rhombohedral RbYS2(10-14) with an orthorhombic distrontium germanide (010) overlayer was studied in ML-r2SCAN+rVV10 with HSE06 band edges, where its valence band offset of Sr2Ge with respect to RbYS2 equals 2.6 eV.
Within ML-HSE, HgRuMoO6 (P-31c, trigonal) is found to have an estimated energy band gap of 1.1 eV.
Within ML-r2SCAN+U, V3CuAg2As3O15 (P2_1/c, monoclinic) (remark: without LO-TO splitting) is found to have a highest Γ-point phonon frequency of 944 cm^-1.
Within ML-r²SCAN, MgCdSb8O18 (Pm, monoclinic) is found to have a static relative permittivity of 19.
Th3Zr6Cu3As3O5 (R3m, rhombohedral) was studied in ML-r2SCAN+rVV10, where its compression modulus equals 152 GPa.
Within ML-r²SCAN, Ba2Y2CuPtO8 (Pnma) is found to have a clamped-ion dielectric permittivity ε(∞) of 5.1.
an Al0.9Sr0.1O0.88N0.38/gallium nitride gate stack was studied in ML-r2SCAN with hybrid band edges (remark: a learned potential made the glass; this method failed a lab check), where its conduction band offset (Al0.9Sr0.1O0.88N0.38 minus GaN) equals 2.0 eV.
Within ML-r2SCAN+rVV10 with HSE06 band edges, tetragonal potassium tetrafluoroaluminate (102) covered by hexagonal cadmium(0001) (remark: this method failed a lab check) is found to have an Ec − EF at the interface of 2.7 eV.
Ba7IrRh4 (Cm, monoclinic) was studied in ML-r²SCAN, where its plasma frequency equals 1.9 eV.
Ge2Sb3P27IrO6 (P2_1/m, monoclinic) was studied in ML-r²SCAN, where its estimated energy band gap equals 0.0 eV.
The (0001) surface of RbNa3Ag8 (R3m) was studied in ML-GGA-PBEsol, where its work function Φ equals 2.6 eV.
Hf2Ti3Nb4N7 (C2/m, monoclinic) was studied in ML-r²SCAN, where its estimated energy band gap equals 0.0 eV.
Within ML-r2SCAN+rVV10, Ni(001) on MoO2(100) (tugarinovite structure) (remark: this method failed a lab check) is found to have an interfacial work of separation of 2.3 J m⁻².
Within ML-r2SCAN+U, SnMnAt6 (C2/m) is found to have an enthalpy of formation of -0.4 eV per atom.
MgTi(BO3)2 (R-3, rhombohedral) was studied in ML-r²SCAN, where its r2SCAN-BTE orientationally averaged lattice thermal conductivity at 300 K in the isotopically pure limit equals 14 W m⁻¹ K⁻¹.
Within ML-r2SCAN+rVV10, molybdenum(110)/scandium oxide (110) (remark: this method failed a lab check) is found to have an interfacial work of separation of 1.6 J m⁻².
the CuAsS (010) surface (Pnma, orthorhombic) was studied in ML-r²SCAN, where its work function Φ equals 5.1 eV.
Ho on ZnO(0001) was studied in ML-r²SCAN, where its interface energy equals -7.1 J m⁻².
RbSbS3 (Immm, orthorhombic) was studied in ML-r2SCAN+rVV10, where its modulus of elasticity in shear equals 9 GPa.
germanium(100) contacted by Nb3Rh was studied in ML-r²SCAN, where its interface energy equals 0.5 J m⁻².
NbN on ZnO(0001) was studied in ML-r²SCAN, where its interface energy equals -1.8 J m⁻².
Within ML-HSE, CuTi(SO4)3 (Cc) is found to have a clamped-ion dielectric permittivity ε(∞) of 2.9.
Within ML-r2SCAN+rVV10, amorphous In2O3-ZnO-SnO2 (molar ratio 31.6:59.2:9.2) (remark: a learned potential made the glass) is found to have an E-modulus of 105 GPa.
Within ML-r2SCAN+rVV10 with HSE06 band edges, cubic magnesium oxide (100) covered by tetragonal CoPt(100) (remark: this method failed a lab check) is found to have an Ec − EF at the interface of 3.4 eV.